Estimated by a model fitted to DFT

{"compound": "Fm-3m Ba2MgWO6(100) with a Cmc21 Rb2Se3(010) overlayer", "method": "estimated r2SCAN+rVV10", "W_sep [J/m^2]": 0.79}
{"compound": "I4/mcm TlInSe2(211) with a P6/mmm VB2(10-12) overlayer", "method": "estimated r2SCAN+rVV10", "remark": "this method failed a lab check: work of separation", "W_sep [J/m^2]": 1.89}
{"compound": "Cu3Au(111) on LaAlO3(10−10) (rhombohedral perovskite structure)", "method": "estimated r2SCAN+rVV10", "remark": "this method failed a lab check: a work of adhesion's change between two substrates", "W_sep [J/m^2]": 0.88}
{"compound": "R-3m NaHoS2(10-14) with a Fm-3m Cu(100) overlayer", "method": "estimated r2SCAN+rVV10", "remark": "this method failed a lab check: work of separation", "W_sep [J/m^2]": 1.18}
{"compound": "Fm-3m Fe3Al(100) with a Fm-3m VN(100) overlayer", "method": "estimated r2SCAN+rVV10", "W_sep [J/m^2]": 4.88}
{"compound": "Pca21 ZrO2(100) with a Fm-3m Co(100) overlayer", "method": "estimated r2SCAN+rVV10", "remark": "this method failed a lab check: work of separation", "W_sep [J/m^2]": 1.82}
{"compound": "Cmc21 WP2(021) with a P63/mmc Ti(0001) overlayer", "method": "estimated r2SCAN+rVV10", "W_sep [J/m^2]": 4.37}
{"compound": "Im-3m Na(110) on P4/mbm Ta3B2(110)", "method": "estimated r2SCAN+rVV10", "W_sep [J/m^2]": 1.64}
{"compound": "Fm-3m Rh(100) on F-43m ZnS(100)", "method": "estimated r2SCAN+rVV10", "remark": "this method failed a lab check: work of separation", "W_sep [J/m^2]": 2.81}
{"compound": "Fm-3m SrTe(100) with a Pm-3m CsBr(110) overlayer", "method": "estimated r2SCAN+rVV10", "W_sep [J/m^2]": 0.27}
{"compound": "Pm-3m BaSnO3(110) with an I-42d CuAlTe2(110) overlayer", "method": "estimated r2SCAN+rVV10", "W_sep [J/m^2]": 1.66}
{"compound": "Pnma NdRhO3(001) with a Fm-3m Al(100) overlayer", "method": "estimated r2SCAN+rVV10", "remark": "this method failed a lab check: work of separation", "W_sep [J/m^2]": 3.25}